Output of a DFT surrogate for possibly hypothetical materials (not simulated directly).

Al0.3125Ga0.6875As/CdS0.9375Te0.0625 on InP(001) | ML-HSE06 with spin–orbit coupling (remark: this method failed a lab check) | conduction band offset (second layer relative to the first layer) -0.51 eV
interface of In0.5Al0.1875Ga0.3125As with In0.5Al0.5As0.375P0.625, pseudomorphic on InP(001) | ML-HSE06 with spin–orbit coupling (remark: this method failed a lab check) | conduction band offset (second layer relative to the first layer) 0.56 eV
interface of InAlAs (56.25% In) with gallium arsenide, pseudomorphic on InP(001) | ML-HSE06 with spin–orbit coupling (remark: this method failed a lab check) | conduction band offset (second layer relative to the first layer) -0.21 eV
interface of aluminum phosphide with HgZnSe (31.25% Hg), pseudomorphic on ZnSe0.9375Te0.0625(001) | ML-HSE06 with spin–orbit coupling (remark: this method failed a lab check) | conduction band offset (second layer relative to the first layer) -0.39 eV